Machine-learning estimates, not calculations

formula  space group  system  theory  result
baddeleyite (ZrO2)  -  C_O substitutional defect as a nearest neighbour of the Na interstitial  ML-estimated HSE06  binding energy (positive if they attract) (Fermi level at mid-gap) -0.29 eV
rutile SnO2  -  substitutional Nb on the Sn site in the first coordination shell of interstitial N  surrogate HSE06  binding energy (attraction positive) for Nb_Sn(+1) + N_i(-1) → Nb_Sn–N_i(0) 1.31 eV
bixbyite In2O3  -  1NN complex of Ba substituting for In with the Cl_O substitutional defect  ML-HSE06  binding energy for all-neutral constituents 2.42 eV
bulk 2H-WS2  -  zinc at a tungsten site beside lanthanum on the tungsten site  ML-predicted HSE06  binding energy (positive if they attract) (La_W(0) + Zn_W(0) → La_W–Zn_W(0)) 1.46 eV
wurtzite ZnO  -  first-neighbour pair formed by the Mn-on-Zn substitution and Cl substituting for O  ML-HSE06  association energy for Cl_O(+1) + Mn_Zn(+1) → Cl_O–Mn_Zn(+2) -0.52 eV
HfZrO4  Pc  nearest-neighbour configuration of interstitial Be and Al substituting for Hf, an ordered alloy  ML-estimated HSE06  binding energy (positive if they attract) (Al_Hf(0) + Be_i(+2) → Al_Hf–Be_i(+2)) 0.74 eV
zircon, ZrSiO4  -  Hf on Si's site next to Li on Si's site  estimated HSE06  binding energy (positive if they attract) (Fermi level at the valence band's top) 0.56 eV
diamond-cubic Ge  Fd-3m  one Au atom in place of a host Ge atom with one P atom in place of a host Ge atom as its nearest neighbour  ML-predicted HSE06  charge-neutral pair binding energy 1.23 eV
c-Si  -  Ag_Si-V_Si pair  ML-estimated HSE06  pair binding energy for a Fermi level at the valence band's top 2.77 eV
monoclinic HfO2  -  complex of an extra, interstitial H atom and a Li_i interstitial  surrogate HSE06  E_B (neutral) 3.36 eV
quartz-type GeO2  -  Lu on Ge's site next to Sr on Ge's site  estimated HSE06  energy gain upon Lu_Ge(-1) + Sr_Ge(0) → Lu_Ge–Sr_Ge(-1) 1.39 eV
4H-SiC  P63mc  single Mn atom replacing C next to O at a site normally held by C  ML-predicted HSE06  binding energy (positive if they attract) (Mn_C(-1) + O_C(0) → Mn_C–O_C(-1)) 1.38 eV
α-quartz SiO2  -  interstitial Li atom with an empty O lattice site as its nearest neighbour  ML-HSE06  binding energy (positive if they attract) (v_O(0) + Li_i(+1) → v_O–Li_i(+1)) -0.11 eV
fluorite CaF2  -  complex of a vacant calcium site and a potassium interstitial  ML-estimated HSE06  energy gain upon v_Ca(-1) + K_i(+1) → v_Ca–K_i(0) 1.83 eV
θ-Al2O3  -  complex of a Na atom occupying an Al site and an extra, interstitial N atom  surrogate HSE06  binding energy (positive if they attract) (Fermi level at the conduction band's bottom) -0.96 eV
beta-Ga2O3  -  Ge on Ga's site next to interstitial Mn  ML-predicted HSE06  Fermi-level-dependent binding energy at the host's own trapped hole's level -1.12 eV